README: all listed values are machine-learned estimates of what the stated method would give and should not be cited as calculations or measurements. Some random noise has been added.

With the ML-HSE06 functional, the pair dissociation energy (energy needed to split the neutral pair into isolated neutral defects) for a single Li interstitial as a nearest neighbour of substitutional N on the As site in InGaAs2 works out to about 0.5 eV.
For the pairwise binding energy for ZnTe (F-43m) containing an interstitial Co atom and the C-on-Zn substitution as nearest neighbours (remark: all defects neutral), the ML-HSE06 value is 3.3 eV.
System: the nearest-neighbour pair of interstitial S and the Au_Si substitutional defect in α-quartz SiO2; functional: ML-HSE06; pair dissociation energy (energy needed to split the neutral pair into isolated neutral defects): 3.7 eV.
For the complex binding energy (sum of the two neutral formation energies minus that of the neutral pair) for a complex of one Ni atom adsorbed on the sheet and an adsorbed Sc atom at nearest-neighbour separation in monolayer MoTe2, the ML-HSE06 value is 1.82 eV.
The ML-HSE06 result for the binding energy (separated minus paired, all defects neutral) of the nearest-neighbour pair of one Cl atom in an interstitial position and a single Cr atom replacing B in cubic BN is about 1.8 eV.
The predicted complex binding energy (sum of the two neutral formation energies minus that of the neutral pair) for a single Ni atom replacing Ti directly beside an extra C atom between lattice sites in anatase TiO2, using ML-HSE06, is 2.1 eV.
In the ML-HSE06 description of ZnO (P63mc) containing one B atom in an interstitial position and one H atom in an interstitial position as nearest neighbours, the pair binding energy (neutral charge states, negative if unbound) is about 1.89 eV.
System: one C atom in place of a host Cu atom next to As occupying one Cu site in Cu2O (Pn-3m); functional: ML-HSE06; complex binding energy (sum of the two neutral formation energies minus that of the neutral pair): about 0.57 eV.
We consider the first-neighbour pair formed by one C atom in place of a host As atom and Zr at an interstitial site in BAs, for which the ML-HSE06 binding energy (energy released when two neutral defects form a neutral pair) is 2.3 eV.
Next is the H interstitial and a single Li atom replacing Y in adjacent positions in the bixbyite Y2O3 lattice, where ML-HSE06 puts the binding energy (cost of moving the two defects far apart, all species neutral) at 4.9 eV.
Within the ML-HSE06 approximation, the pair stabilization energy (energy saved by combining two neutral defects into a neutral complex) for a single Fe adatom next to an extra C atom on the monolayer in monolayer MoSe2 takes the value about 1.2 eV.
Estimated defect-defect binding energy for interstitial B paired with one Li atom in an interstitial position at nearest-neighbour distance in TiO2 (I41/amd) (remark: all defects neutral) (ML-HSE06): about -0.07 eV.
